Approximate values from a learned model (not calculations):

Within an ML model of a learned potential, a-Al₀.₅₃La₀.₃₄Ti₀.₀₇Si₀.₀₆O₁.₅₆₅ is found to have a volumetric mass density of 4.29 g/cc.